These calculated values have been blurred a little, so none is exact.

Result for chlorine interstitial migration in CSi (P63mc, 4H, charge state -1), approximate r²SCAN level, upper bound on the 3D migration barrier: 1.7 eV.
If you need the upper bound on the 3D migration barrier for zirconium interstitial migration in MoS2 (P63/mmc, bulk 2H, charge state 0) (remark: In r2SCAN a form with the displaced host atom further from the guest, or the host further rearranged, lies up to 0.3 eV below the lowest compact form), approximate r²SCAN gives about 2.8 eV.
The upper bound on the 3D migration barrier for copper interstitial migration in GeO2 (P42/mnm, rutile, charge state +2, unpaired electrons: 1), according to approximate r²SCAN, is about 2.3 eV.
[approximate r²SCAN] The upper bound on the 3D migration barrier for S migration by the vacancy mechanism in HfO2 (Pca21, polar orthorhombic, on O's site, paired with a vacancy of O, charge 0) (remark: At the highest saddle the closed shell isn't the lowest electronic state) is about 2.8 eV.
What does approximate r²SCAN give for the upper bound on the 3D migration barrier of molybdenum interstitial migration in Al2O3 (R-3c, corundum, charge state +2, unpaired electrons: 2) (remark: 1 of the search's elastic bands or relaxations gave no result, which could hide a lower path)? 4.5 eV.
The approximate r²SCAN number for the upper bound on the 3D migration barrier of antimony interstitial migration in GaN (charge state +3) (remark: In r2SCAN another form that isn't compact lies up to 0.1 eV below the one that the barrier counts from) is about 2.8 eV.
For hydrogen interstitial migration in O2Sn (P42/mnm, rutile, charge state +1), approximate r²SCAN gives the upper bound on the 3D migration barrier as 1.24 eV.
Approximate r²SCAN | tin interstitial migration in HfO4Si (I41/amd, zircon-type, charge state 0) (remark: The lowest form's or the saddle's largest moves, in the smaller cell and then in HSE06, add up to over 0.8 Å, so HSE06's value is less sure) | upper bound on the 3D migration barrier | 1.2 eV
At the approximate r²SCAN level, the upper bound on the 3D migration barrier for C migration by the interstitial mechanism in Si2N2O (Cmc21, orthorhombic, charge -2) is about 2.8 eV.
The entry for lanthanum interstitial migration in Ga2O3 (C2/m, β-phase, charge state +3) (remark: r2SCAN's barrier changed by +0.32 eV from the smaller supercell to the larger, so it may not be converged in the cell's size; In r2SCAN a form with the displaced host atom further from the guest, or the host further rearranged, lies up to 0.8 eV below the lowest compact form; The r2SCAN search in 90 sites also met a path whose top is at only about 1.1 eV) records the approximate r²SCAN upper bound on the 3D migration barrier as about 2.64 eV.
For iron interstitial migration in Al2O3 (C2/m, θ-phase, charge state +1, unpaired electrons: 3), we find the approximate r²SCAN activation barrier for migration along the (2 0 -1) plane (upper bound) to be 1.75 eV.
Entry for palladium interstitial migration in GeO2 (P3121, α-quartz, charge state +2): approximate r²SCAN upper bound on the 3D migration barrier = about 1.6 eV.
When Mg migration by the interstitial mechanism in HfSiO4 (I41/amd, zircon-type, charge +2) is treated with approximate r²SCAN, the upper bound on the 3D migration barrier is 2.14 eV.
Going by approximate r²SCAN, the upper bound on the 3D migration barrier for Pd migration by the interstitial mechanism in ZrO2 (P21/c, monoclinic, charge 0) should be about 2.42 eV.
